Estimates for ideal, clean interfaces

Q: What does ML-r²SCAN+rVV10 give for the Ir(111)–C-terminated antiperovskite-type Ti3AlC(111) interface (remark: this method has passed no lab check, and failed one on pairs that react)?
A: The interfacial cleavage energy is 5.13 J/m².

Task: estimate the ML-r²SCAN+rVV10 result for tetragonal Mo2B(211) grown on rhombohedral KDyS2(10-14) (remark: this method failed a lab check: work of separation).
Answer: work of separation (WoS) 1.44 J/m²

Task: estimate the ML-r²SCAN+rVV10 result for loellingite FeAs2(010) grown on rhombohedral Sr3P2O8(01-12).
Answer: work of separation (WoS) 0.49 J/m²

Q: What does ML-r²SCAN+rVV10 give for Im-3m Mo(110) on Pm-3m HoRh(110)?
A: The work of separation (WoS) is 3.54 J/m².

Q: What does ML-r²SCAN+rVV10 give for NaCl-type InTe(100) grown on cubic TaC(100)?
A: The work of separation (WoS) is 1.27 J/m².

Task: estimate the ML-r²SCAN+rVV10 result for cubic ThN(111) grown on cubic YPt3(111).
Answer: work of separation (WoS) 3.97 J/m²

Q: What does ML-r²SCAN+rVV10 give for the Au(111)–Al-terminated 211 MAX-type Nb2AlC(0001) interface (remark: this method has passed no lab check, and failed one on pairs that react)?
A: The interfacial cleavage energy is 3.36 J/m².

Task: estimate the ML-r²SCAN+rVV10 result for orthorhombic PdGe(101) grown on FeSi-type PdGa(100).
Answer: work of separation (WoS) 2.14 J/m²